Q: What does ML-r²SCAN+U and HSE06 give for Zn2FeRh3O8 (R-3m)?
A: The ε_inf is 5.60.